Output of a DFT surrogate for materials that may not exist (not calculations):

[ML-DFT-r2SCAN] (10-10) La3CoGaS7 surface (P6_3), from the bulk band edges: E_vac − E_VBM = 5.37 eV
[ML-DFT-HSE06] In2Se5 (C2), missing Se atom (v_Se) (remark: further charges may be stable): donor level (+1/0) above Ev = 0.40 eV